orthorhombic CuCrTeO6 [Pnn2, no. 34], neutral oxygen vacancy, in the oxygen-rich limit | ML-r2SCAN | formation energy: 1.72 eV
Sr2Mg6Zn3 [R-3c], neutral Zn vacancy, Zn-rich | ML-r2SCAN | formation energy: 0.80 eV
tetragonal Ca3Sn2O7 (calcium tin oxide) [I4/mmm, no. 139], neutral oxygen vacancy, in the oxygen-rich limit | ML-r2SCAN | formation energy: 4.26 eV
orthorhombic Gd3BO6 [Pnma, no. 62], neutral oxygen vacancy, in the oxygen-rich limit | ML-r2SCAN | formation energy: 6.54 eV
tetragonal La2Si5Ni4Ge2Ru2 [I4mm, no. 107], neutral silicon vacancy, in the silicon-rich limit | ML-r2SCAN | formation energy: 1.90 eV
tetragonal Ba2Pt5Si (barium platinum silicide) [I4mm, no. 107], neutral silicon vacancy, in the silicon-rich limit | ML-r2SCAN+rVV10 | formation energy: 3.58 eV
Be2AlSi3O5N3 [Pm], neutral O vacancy, O-rich | ML-r2SCAN | formation energy: 6.36 eV
Co3Ga [Pm-3m], neutral Co vacancy, Co-rich | ML-r2SCAN | formation energy: 0.98 eV